In place of calculations or measurements, all entries below give a machine-learned model's estimate of what the named method would yield. Some random noise has been added.

Surrogate HSE06 predicts the defect-pair binding energy (all species neutral, positive for attraction) for the nearest-neighbour configuration of the Sb_Si substitutional defect and interstitial Cl in Si to be 1.3 eV.
Method: surrogate r2SCAN; property: segregation energy (dopant energy at the best interface site minus that inside the semiconductor); structure: the Ti5Ge3/SiGe(110) interface with a substitutional Sb atom (remark: an idealized interface); value: about -0.7 eV.
The surrogate r2SCAN result for the dopant segregation energy (best interface site relative to the semiconductor interior, negative if the interface is preferred) of the TiB (relaxed from COD 9008946)/Si(110) interface with the Co_i defect (remark: an idealized interface) is -2.5 eV.
The entry for a dopant-vacancy complex of composition S3CV in silicon records the surrogate HSE06 cluster binding energy (isolated neutral vacancy and dopants minus the neutral cluster) as 8.98 eV.
For tetragonal SrTiO3 containing Y occupying one Sr site and one Zn atom in an interstitial position as nearest neighbours, surrogate HSE06 gives the binding energy (cost of moving the two defects far apart, all species neutral) as about 0.80 eV.
Modelling an interstitial Mn atom and an extra F atom between lattice sites on neighbouring sites in ZnTe (F-43m) with surrogate HSE06, one finds that the neutral-pair binding energy is 1.5 eV.
The predicted pair binding energy (energy of the isolated neutral defects minus that of the neutral pair) for the Cu interstitial and an extra C atom between lattice sites side by side in Ge, using surrogate HSE06, is 1.3 eV.
Within surrogate r2SCAN+rVV10, the relaxed work of separation (impurity left on the energetically preferred surface) for Pb(001) on TaSi2(11-21) (C40 structure) with 4.3e14 B atoms per square centimetre trapped beneath the film (remark: this method has passed no lab check, and failed one on pairs that react) comes to about 1.4 J/m2.
As for a monovacancy with one Be and three Te substituted in its first shell in germanium, the total neutral-cluster binding energy with surrogate HSE06 comes out at about 8.19 eV.
For a system consisting of one Y atom in place of a host Si atom next to substitutional H on the Si site in SiGe, ordered as zinc blende (the real alloy is random), the surrogate HSE06 binding energy (neutral pair relative to its separate neutral parts, positive if bound) is about 2.1 eV.
Note that the surrogate HSE06 binding energy (energy released when two neutral defects form a neutral pair) for Pt at a site normally held by Si and the Zn_Si substitutional defect side by side in silicon is 0.5 eV.
Within the surrogate r2SCAN approximation, the relaxed adhesion energy (work per area to split the interface, minimized over which surface keeps the impurity) for Sn(100) on Mo-ended Mo2B(001) (CuAl2 structure) with a sheet density of 3.3e14 N atoms per cm² trapped beneath the film (remark: not checked against measurements) takes the value 1.6 J/m².
For the relaxed separation energy per unit area of Bi(0001) on TiSi(210) (FeB structure) with 4.8 atoms of Mg per square nanometre where the two meet (remark: this method has passed no lab check, and failed one on pairs that react), surrogate r2SCAN+rVV10 yields 1.40 J/m².
Surrogate r2SCAN | an interstitial B atom at the Si(001) face beneath a layer of amorphous Zn0.7Zr0.3O1.3 (remark: an idealized interface; a learned potential made the glass) | interfacial dopant segregation energy | -2.61 eV
At the surrogate HSE06 level, the pair dissociation energy (energy needed to split the neutral pair into isolated neutral defects) for a pair of adjacent defects in HfSiO4 (I41/amd) comprising the N_O substitutional defect and the Ru-on-Hf substitution is 2.0 eV.
Modelling a single Nb interstitial at the Ge(001) face beneath a layer of amorphous HfO2 (remark: an idealized interface; a learned potential made the glass) with surrogate r2SCAN, one finds that the dopant segregation energy (positive if the dopant prefers the semiconductor interior to every interface site) is -3.2 eV.
In surrogate HSE06, the neutral-pair binding energy associated with one Ta atom in place of a host Ge atom paired with a single N interstitial at nearest-neighbour distance in Ge (Fd-3m) is 3.1 eV.
Turning to the Bi-on-Si substitution at the junction of HfGe and SiGe(001) (remark: an idealized interface), the surrogate r2SCAN segregation energy per dopant atom amounts to about -0.4 eV.
